Rough figures, taken from calculations and perturbed at random

Copper at the gallium position next to indium at the gallium position in zinc-blende GaAs was studied in approximate HSE06, where its trap level Et − Ev (-1/-2) equals 0.3 eV. Within approximate HSE06, scandium at the hafnium position next to the oxygen vacancy in polar orthorhombic HfO2 (Pca2_1) is found to have a binding energy Eb (positive = bound) for Sc_{Hf}[-1] + V_{O}[+1] → (Sc_{Hf}–V_{O})[0] of -0.39 eV. Magnesium at the aluminum position next to silicon at the aluminum position in θ-Al2O3 (C2/m) was studied in approximate HSE06, where its binding energy Eb (positive = bound) for Fermi level at the conduction band minimum equals -0.22 eV. A substitutional aluminum impurity next to iron at an interstitial site in c-Si was studied in approximate HSE06, where its binding energy Eb (positive = bound) for neutral pair from neutral constituents equals 1.29 eV. Within approximate HSE06, magnesium at the zirconium position in monoclinic ZrO2 (remark: the host may rearrange around Mg_Zr(+2); the host may rearrange around Mg_Zr(+1)) is found to have a trap level Et − Ev (+2/+1) of 0.1 eV. Within approximate HSE06, vanadium at the silicon position next to the silicon vacancy in 4H-SiC (P6_3mc) (remark: vanadium_Si–v_Si(-4) may not be converged; vanadium_Si–v_Si can rearrange into a lower defect) is found to have a trap level Et − Ev (-3/-4) of 2.61 eV. Within approximate HSE06, a substitutional gallium impurity next to a substitutional antimony impurity in diamond-cubic Ge (Fd-3m) is found to have a binding energy Eb (positive = bound) for Ga_{Ge}[-1] + Sb_{Ge}[+1] → (Ga_{Ge}–Sb_{Ge})[0] of 0.77 eV. Li on Zn's site next to N on O's site in InGaZnO4 (P2/m) (an ordered alloy) was studied in approximate HSE06, where its trap level Et − Ev (+3/-1) equals 0.99 eV. Interstitial vanadium diffusion in diamond-cubic C (charge state +1) was studied in approximate HSE06, where its migration barrier for 3D diffusion equals 3.24 eV. Within approximate HSE06, carbon at the oxygen position next to gallium at the hafnium position in HfZrO4 (Pc) (ordered alloy) (remark: the host may rearrange around C_O–Ga_Hf(+5); C_O–Ga_Hf(+5) may not be converged; the host may rearrange around C_O(+6); C_O(+6) may not be converged) is found to have a binding energy Eb (positive = bound) for C_{O}[+6] + Ga_{Hf}[-1] → (C_{O}–Ga_{Hf})[+5] of 2.68 eV.